A fitted model's guesses for real and hypothetical materials (not simulated directly).

[ML-r2SCAN+rVV10] BiAs (bismuth arsenide) in No. 12: shear modulus = 15.2 GPa
[ML-DFT-r2SCAN] Cs4Sr3F10 in No. 139: shear modulus = 17.0 GPa